Estimates for ideal, clean interfaces

When cubic TiIr3 (110) on top of hexagonal VB2 (10-11) is calculated with ML-r²SCAN+rVV10, the work of separation is 4.42 J/m².